Read every value below as a machine-learned estimate of what the stated method would give, not as a calculation or measurement. Some random noise has been added.

The value we adopt for the ML-estimated r2SCAN solute segregation energy (energy with the dopant at its preferred interface site less that with it in the semiconductor) of substitutional Sb on the Si site at the plane of contact between Pd and SiGe(110) (remark: an idealized interface) is about -0.9 eV.
We report the ML-estimated r2SCAN relaxed work of separation (cost per unit area of detaching the film, with the impurity on the more favourable face) for the Ti(0001)/SnO2(110) (rutile structure) interface after the addition of 4.7 atoms of Si per square nanometre (remark: not checked against measurements) as 4.4 J/m².
Checked the ML-estimated r2SCAN+rVV10 interfacial work of separation for Os(0001) deposited over 7.9e14 Cl atoms per square centimetre on Nb2O5(111) (B-type pentoxide structure) (remark: this method failed a lab check: a work of adhesion's change between two substrates) and got about 0.35 J/m².
We report the ML-estimated r2SCAN solute segregation energy (energy with the dopant at its preferred interface site less that with it in the semiconductor) for an interstitial Pt atom at the interface between Sc and Ge(111) (remark: an idealized interface) as about -3.14 eV.
The ML-estimated HSE06 number for the pairwise binding energy of the Cl interstitial as a nearest neighbour of Sc at a site normally held by La in hexagonal La2O3 (remark: all defects neutral) is 1.15 eV.
The defect-pair binding energy for the vanadium interstitial directly beside Cr occupying one Si site in SiGe, ordered as zinc blende (the real alloy is random) (remark: all defects neutral), according to ML-estimated HSE06, is about 2.8 eV.
For reference, the ML-estimated r2SCAN segregation energy (dopant energy at the best interface site minus that inside the semiconductor) for an interface between NiSi2 and Ge(110) containing one Fe atom in an interstitial position (remark: an idealized interface) is -2.98 eV.
Entry for the W(110)/X1 oxyorthosilicate-type La2SiO5(-101) junction incorporating Cl at 0.19 monolayer coverage (remark: this method failed a lab check: a work of adhesion's change between two substrates): ML-estimated r2SCAN+rVV10 work of adhesion (energy per area to part the interface into relaxed surfaces, leaving the impurity where the energy is lower) = 0.4 J/m².
In this work, the pair binding energy (neutral charge states, negative if unbound) for an extra vanadium atom between lattice sites and Be substituting for La on neighbouring sites in La2O3 at the ML-estimated HSE06 level is 6.1 eV.
With the ML-estimated r2SCAN functional, the interfacial work of separation (both surfaces relaxed, impurity retained by the one that binds it more strongly) for TiN(001) bonded to Al-ended 211 MAX-type Ti2AlC(0001) with Cl impurities at 1.3e15 cm⁻² in between (remark: not checked against measurements) works out to about 0.93 J/m².
